Calculated results with some random noise added

Calculations on Al on Si's site next to interstitial H in alpha-quartz SiO2 (space group P3221) with approximate HSE06 hybrid DFT yield a pairing energy for Al_{Si}¹⁻ + H_{i}¹⁺ -> (Al_{Si}-H_{i})⁰ (positive means attraction) of 1.57 eV.